Surrogate-model predictions

With surrogate r²SCAN+rVV10, we obtain for P-3m1 MgBr2(0001) on R-3m KLaO2(0001) a work of interfacial separation of 0.15 J/m². Calculations on Fm-3m NbC(100) on Pm-3m MgPd(111) with surrogate r²SCAN+rVV10 yield a work of interfacial separation of 2.18 J/m². Calculations on Fm-3m NbN(100) on I4/m Ti4O5(001) with surrogate r²SCAN+rVV10 yield a work of interfacial separation of 1.99 J/m². With surrogate r²SCAN+rVV10, we obtain for KErS$_2$ (0001) on Na$_2$Se (111) a work of interfacial separation of 0.49 J/m². Calculations on the Li (110)–tetragonal zirconia-type ZrO$_2$ (101) interface with surrogate r²SCAN+rVV10 (remark: this method failed a lab check: a work of adhesion's change between two substrates) yield a work of separation (WoS) of 1.33 J/m². Calculations on P63/mmc Cd(0001) on P4/nmm LiOH(001) with surrogate r²SCAN+rVV10 (remark: this method failed a lab check: work of separation) yield a work of interfacial separation of 0.23 J/m². With surrogate r²SCAN+rVV10, we obtain for I41md NbP(001) on P6222 NbSi2(10-10) a work of interfacial separation of 4.26 J/m². Calculations on Nb$_2$Se$_3$ (10$\bar{1}$) on HgIn (01$\bar{1}$2) with surrogate r²SCAN+rVV10 yield a work of interfacial separation of 0.64 J/m². With surrogate r²SCAN+rVV10, we obtain for LaSe (100) on ThOTe (001) (remark: this method failed a lab check: work of separation) a work of interfacial separation of 0.93 J/m². Calculations on LiPb (10$\bar{1}$1) on Bi$_2$O$_3$ (010) with surrogate r²SCAN+rVV10 (remark: this method failed a lab check: work of separation) yield a work of interfacial separation of 0.91 J/m². With surrogate r²SCAN+rVV10, we obtain for Cmc21 K2S3(100) on Pm-3m UO3(110) a work of interfacial separation of 0.96 J/m². Calculations on Fm-3m Cu(100) on Pnma TlAgTe(001) with surrogate r²SCAN+rVV10 (remark: this method failed a lab check: work of separation) yield a work of interfacial separation of 1.55 J/m².